At the ML-r²SCAN+rVV10 level, WO<sub>3</sub>(−101) (monoclinic tungsten trioxide type) with a Re(0001) overlayer (remark: this method failed a lab check) shows a work of separation of 1.07 J/m².
According to ML-r²SCAN+rVV10, Ag(111) on VSi2(0001) (C40 structure) (remark: this method failed a lab check) has a work of separation of 2.12 J/m².
At the ML-r²SCAN+rVV10 level, Ti-terminated Ti<sub>5</sub>Si<sub>3</sub>(0001) (Mn5Si3 type) with a CuPd(110) overlayer (remark: this method failed a lab check) shows a work of separation of 3.96 J/m².
At the ML-r²SCAN+rVV10 level, N-terminated TaN(11−21) (ε-TaN structure) with a Nb(110) overlayer (remark: this method failed a lab check) shows a work of separation of 4.04 J/m².
At the ML-r²SCAN+rVV10 level, ReB<sub>2</sub>(10−10) (rhenium diboride type) with a CuPd(110) overlayer (remark: this method failed a lab check) shows a work of separation of 4.23 J/m².
According to ML-r²SCAN+rVV10, Re(0001) on Si-ended RuSi(111) (caesium chloride structure) (remark: this method failed a lab check) has a work of separation of 4.03 J/m².
At the ML-r²SCAN+rVV10 level, Co(0001) on HfO2(110) (polar orthorhombic hafnia structure) (remark: this method failed a lab check) shows a work of separation of 1.76 J/m².
At the ML-r²SCAN+rVV10 level, Ti-terminated Ti<sub>2</sub>AlN(0001) (211 MAX type) with a Pt(111) overlayer (remark: this method failed a lab check) shows a work of separation of 6.29 J/m².